Machine-learning estimates, not calculations

| Formula | System | Theory | Remark | Result |
|---|---|---|---|---|
| m-HfO2 | Be replacing a Hf atom next to a Sn atom occupying a Hf site | surrogate HSE06 | - | binding energy (positive if they attract) (Fermi level at mid-gap) 0.24 eV |
| 4H-SiC | V_Si-Cr_i pair | surrogate HSE06 | shallow levels aren't counted | transition level above valence band (+1/0) 0.91 eV |
| Si-I | Ag_Si-V_Si pair | ML-predicted HSE06 | - | binding energy associated with Ag_Si(0) + v_Si(0) → Ag_Si–v_Si(0) 3.02 eV |
| rock-salt MgO | Li in place of one Mg atom beside Ag on the Mg site | ML-estimated HSE06 | - | binding energy (attraction positive) for Ag_Mg(-1) + Li_Mg(-1) → Ag_Mg–Li_Mg(-2) -0.34 eV |